Machine-learning estimates, not calculations

Crystal  Symmetry  Case  Theory  Migration barrier [eV]
ZnSe  -  vacancy-assisted diffusion of substitutional Hf on Zn sites, charge state 0  ML-estimated r2SCAN  1.59
Al2O3  C2/m  vacancy-assisted diffusion of substitutional Cu on Al sites, θ-phase, charge state -5  estimated HSE06  2.15
BeO  P63mc  vacancy-assisted diffusion of substitutional F on O sites, wurtzite, charge state +1  surrogate r2SCAN  4.76
SiC  P63mc  diffusion of interstitial Sn, 4H, charge state +4  ML-r2SCAN  3.47
BN  P63/mmc  Cr migration by the interstitial mechanism, hexagonal, charge +2  surrogate r2SCAN  0.54
GaAs  -  vacancy-assisted diffusion of substitutional S on As sites, charge state 0  ML-r2SCAN  2.47
AlAs  -  diffusion of interstitial Br, charge state -1  surrogate r2SCAN  1.27
Si  -  diffusion of interstitial Ti, charge state +2  ML-estimated r2SCAN  1.61
HfO2  P21/c  diffusion of interstitial N, monoclinic, charge state -3  ML-estimated HSE06  2.31
CdTe  -  diffusion of interstitial Au, charge state +1  estimated HSE06  0.49
ZrO2  P42/nmc  diffusion of interstitial Ge, tetragonal, charge state +2  ML-predicted r2SCAN  1.78
NiSi  Pnma  vacancy-assisted diffusion of substitutional Br on Si sites, orthorhombic  ML-r2SCAN  1.62
Sc2O3  Ia-3  diffusion of interstitial Hf, bixbyite, charge state +2  ML-estimated r2SCAN  2.24
GaP  -  diffusion of interstitial Co, charge state +1  ML-r2SCAN  0.64
WSe2  P63/mmc  Be migration by the interstitial mechanism, bulk 2H, charge +2  ML-estimated r2SCAN  0.85
WS2  P63/mmc  diffusion of interstitial Br, bulk 2H, charge state +1  ML-r2SCAN  0.69